Estimates, from a fitted model

Each compound, then its ML-estimated band gap [eV]
Cu2F2LaSe7 (C2/m) 1.24
Ge0.2Te0.63Pb0.8Se0.37 0.30
Sr0.97Fe0.03O 4.17
CuGdMgSe3 1.90
Hg0.73Cd0.27S 1.13
CuGaN1Se1 1.26
Br12Ga3I5 2.18
Br3Cd4Sb2 1.87
As4F13Rb 6.02
Cr2Mn2O7 1.21
B3I2LiS4 3.25
Bi0.48Sb0.52SeI 1.43
HfIrSb 1.84
Mn0.52Cu0.48SeO3 2.93
K6Nb3S25Ta 1.95
AgP2S6Sb 1.99
LaOBr0.5Cl0.5 5.43
Sc0.8Tm1.2SSe2 (P-3m1) 1.70
K1.75Li0.25Te 2.60
Hg2WO5 3.07
Ba2GaNdTe5 1.11
Mn0.06V0.94O2 0.87
Ga1.98Cu0.02Se2.99 2.10
Cu2Ga2Se5Zn 1.68
Tl0.01Bi2O2.53Se0.47 1.83
Cl4F2HfRb2 6.02
Ge2Pt2ScTa 1.02
Cs2SnBr4.96Cl1.04 3.23
ClF7GeRb2Te 4.05
Cs4Hf6S13 2.08
ScNa0.98Ag0.02Ca0.05S2 3.01
Si0.97Al0.03Se2 1.85